| Formula | Functional | Remark | Electron Schottky barrier [eV] |
|---|---|---|---|
| Ni(111)/ML MoSSe (S side down) contact | ML-r2SCAN+rVV10 with HSE06 band edges | this method failed a lab check | 0.66 |
| TiSe2/ML MoS2 contact | ML-r2SCAN+rVV10 with HSE06 band edges | this method failed a lab check | 1.24 |